Predictions of a model fitted to DFT for materials that may not exist (not first-principles results)

With ML-r²SCAN, we obtain for the (114) surface of SrRh2Ge2 [I4/mmm] a surface energy of 1.19 J/m2.

With ML-r²SCAN+rVV10, we obtain for bilayer Sr2CoO2Br2 (remark: this method failed a lab check) a work of separation of 0.334 J/m².

With ML-r²SCAN, we obtain for NbV2As3 [P-6m2] a predicted band gap of 0.00 eV.

Calculations on Y4HfSiNi15Rh3 [Pmmm] with ML-r²SCAN yield a formation energy of -0.45 eV/atom.

With ML-r²SCAN+U+rVV10, we obtain for Ti7Tl8PdF56 [C2/m] a predicted band gap of 2.42 eV.

With ML-r²SCAN, we obtain for Pd9AuZn2 [P4/mmm] a bulk modulus of 175 GPa.

Calculations on Si and Co on each other's sites in Ba2Co3Si5 [Ibam] (charge: 0) with ML-r²SCAN yield an energy to exchange two nearby atoms of 1.03 eV.

With ML-r²SCAN+rVV10 with HSE06 band edges, we obtain for an In(101) coating on rock salt-structured KBr(110) an electron barrier of 2.18 eV.

With ML-r²SCAN, we obtain for Sr2Cr3Ag4Sb12Pd9 [P21/m] a bulk modulus of 88 GPa.

Calculations on a neutral vacant indium site in TlIn5Se8 [C2/m] (indium-rich environment) with ML-r²SCAN+rVV10 yield a formation energy of 3.42 eV.

Calculations on the (101) surface of MnO(SO4)·H2O [P212121] (from the bulk band edges) with ML-HSE yield an ionization energy of 9.09 eV.

Calculations on Ti3Al2 [P4/mbm] with ML-optB86b-vdW yield a formation energy of -0.28 eV/atom.

With ML-r²SCAN, we obtain for amorphous Co64Ti36 (remark: a learned potential made the glass) a density of 7.22 g/cm³.

Calculations on Al0.125Ga0.875N/In0.0625Al0.1875Ga0.75N on ZnO(0001) with ML-HSE06 with spin–orbit coupling (remark: this method failed a lab check) yield a hole barrier from the first layer into the second of 0.00 eV.

With ML-r²SCAN, we obtain for amorphous Si96Al4 oxynitride with 20% N (remark: a learned potential made the glass) a formation energy of -2.46 eV/atom.

With ML-r²SCAN+rVV10, we obtain for a Pt3Sn(111) coating on Al-terminated γ-LiAlO2-structured LiAlO2(101) (remark: this method failed a lab check) a work of separation of 1.50 J/m².

Calculations on Li2C2O4·10H2O [P-1] with ML-r²SCAN+rVV10 yield a mean electron effective mass of 4.8 m_e.

With ML-r²SCAN, we obtain for the (10-11) face of Ca3Si2 [R-3] a surface energy of 0.74 J/m2.

Calculations on Ba2Y2O5 [C2/m] (T/K = 300) with ML-r²SCAN yield an isotopically pure lattice thermal conductivity of 4.7 W/(m K).

Calculations on Te84Se9Sb7 glass with ML-r²SCAN with HSE06's shift (remark: a learned potential made the glass; this method failed a lab check) yield a predicted Tauc gap of 0.49 eV.

With ML-HSE, we obtain for a substitutional gadolinium impurity at the zinc site in ZnIn4P4Se [R3m] (remark: further charges may be stable; 4f levels left out) a transition level above valence band (+1/0) of 1.34 eV.

With ML-r²SCAN+rVV10, we obtain for Ag11GeTe5Pt2 [Pmm2] a formation energy of -0.06 eV/atom.

Calculations on a-SiO2/(La,Al)O_x/a-HfO2 (La:Al = 75:25 in the interlayer) with ML-r²SCAN (remark: a learned potential made the glass; this method failed a lab check; the HfO2 is largely crystalline) yield a threshold shift of -0.507 V.

Calculations on ScNi on β-Ga2O3(100) with ML-r²SCAN with HSE06 band edges (remark: this method failed a lab check) yield an electron barrier of -0.02 eV.